Surrogate-model predictions

We ran estimated HSE06 on the (V_Mg + V_Mg) complex in magnesia (space group No. 225) (remark: shallow levels aren't counted) and found that its trap depth E_c − E_t (0/-) is 5.53 eV.

We ran surrogate HSE06 on the (Beᵢ + Ta_Hf) complex in o-hafnium dioxide (space group No. 29) (remark: shallow levels aren't counted) and found that its trap depth E_c − E_t (2-/3-) is 0.9 eV.